crystal  symmetry  system  theory  migration energy [eV]
AgAc$_3$GeS$_7$  P6$_3$, #173  interstitial silver diffusion, ion charge: 1, path: the easiest  ML-HSE06 on a learned potential's paths  0.27